Estimated by a model fitted to DFT

* Pm-3m YbPd(111) on P63/mmc MoS2(0001): ML-predicted r²SCAN+rVV10 (remark: this method failed a lab check: work of separation) work of separation W<sub>sep</sub> 1.25 J m-2
* I4/mmm WSi2(110) on Pmmn Cu3Al(100): ML-predicted r²SCAN+rVV10 work of separation W<sub>sep</sub> 3.57 J m-2
* Fd-3m YRh2(111) on P63mc InN(10-10): ML-predicted r²SCAN+rVV10 (remark: this method failed a lab check: work of separation) work of separation W<sub>sep</sub> 2.6 J m-2
* cubic SrTl(111) on top of hexagonal molybdenum mononitride (11-20): ML-predicted r²SCAN+rVV10 work of separation W<sub>sep</sub> 2.29 J m-2